Calculated results with some random noise added

HfZrO4 in Pc, Al on Hf's site next to W on Hf's site, an ordered alloy; approximate HSE06 (remark: some electrons of Al_Hf–W_Hf(-5) may be the host's own; Al_Hf–W_Hf(-5) may not be converged; some electrons of W_Hf(-4) may be the host's own); energy released by the reaction Al_Hf(-1) + W_Hf(-4) → Al_Hf–W_Hf(-5) -0.19 eV